ML estimates for materials that may not exist

Formula & Space group & System & Functional & Remark & Result \\
\hline
H4C4NO5 & P-1, No. 2 & H_N & ML-hybrid DFT (HSE06) & further charges may be stable & transition level above valence band (0/-1) 2.71 eV \\
Tl6V4Cl3O16F3 & P-1 & - & ML-r²SCAN+rVV10 & - & hole mass 3.5 m_e \\
Al2Ge & Pnma, No. 62 & - & ML-DFT (r2SCAN) & - & resistivity at 300 K 11.6 μΩ cm \\
Be2TeSe & I-42d, No. 122 & C_Se, optimal growth conditions for forming the defect & ML-r²SCAN with HSE06 band edges & further charges may be stable & formation energy with Fermi level in mid gap 2.22 eV \\
LuNi2Ge2 & I4/mmm & - & ML-r²SCAN+rVV10 & - & bulk modulus 139 GPa \\
melt-quenched amorphous Ge4Sb9Te87 (at.%) & - & - & ML-r²SCAN+D3 & a learned potential made the glass & formation energy 0.09 eV/atom \\
amorphous Hf55Si45 oxynitride with 12% N & - & - & ML-r²SCAN+rVV10 & a learned potential made the glass & density 6.34 g/cm³ \\
o-Ni4B3 & - & - & ML-DFT (r2SCAN) & - & resistivity at 300 K 33.7 μΩ cm \\
CaSnO3(001) with a Ta(110) overlayer & - & - & ML-r²SCAN+rVV10 & this method failed a lab check & work of separation 3.91 J/m² \\
ML h-BN contacted by TiC(100) & - & - & ML-r²SCAN+rVV10 & - & unrelaxed work of separation 0.40 J/m² \\
Sn3W2O9 & C2, No. 5 & - & ML-DFT (r2SCAN) & - & hole mass 2.67 m_e \\
ZnSnO3 & R3c, No. 161 & Ba_Sn & ML-hybrid DFT (HSE06) & further charges may be stable & transition level above valence band (+1/0) 0.70 eV \\
Ag3PS4 & Pmn21, No. 31 & (110) face, from the bulk band edges & ML-hybrid DFT (HSE06) & - & ionization potential 5.98 eV \\
amorphous SiO2/HfO2 with a dipole layer of Tl oxide (10.9×10¹⁴ cations/cm²) & - & - & ML-DFT (r2SCAN) & a learned potential made the glass; this method failed a lab check; the HfO2 is largely crystalline & threshold shift -1.157 V \\
Ta4W2C5 & C2/m, No. 12 & - & ML-DFT (r2SCAN) & - & plasma frequency 4.06 eV \\
Bi2Si3O9 & P63/m, No. 176 & Pb_Bi & ML-r²SCAN with HSE06 band edges & further charges may be stable & transition level above valence band (+1/0) 0.88 eV \\